Estimates from a network trained on simulations for known or invented materials (not first-principles results)

| Compound | Space group | System | Method | Result |
|---|---|---|---|---|
| SrGa2GeAs4 | I-42m | (001) surface | ML-r²SCAN | E_SS − E_V (filled surface states) 0.15 eV |
| PtSn2O6 | P42/mnm | (100) surface, from the bulk band edges | ML-r²SCAN | electron affinity χ 6.6 eV |
| CuZr4Pd5 | P4/mmm | - | ML-r²SCAN | −ε_1/ε_2 at 633 nm 0.4 |
| B2Mg2MnO6 | No. 12 | - | ML-r2SCAN+U | widest phononic band gap 222 cm-1 |